Estimates for ideal, clean interfaces

Ta₂C(0001) on HoTl(100) by surrogate r²SCAN+rVV10 => work of interfacial separation 3.4 J m-2